ML-r2SCAN+rVV10 predicts that cubic BaTe(100) on top of hexagonal WC(10-10), coincidence cell 2 (remark: this method failed a lab check) has an ideal work of separation of 0.97 J/m². ML-DFT-r2SCAN gives InAl2BO6 (space group Pnma) a static dielectric constant κ of 10.6.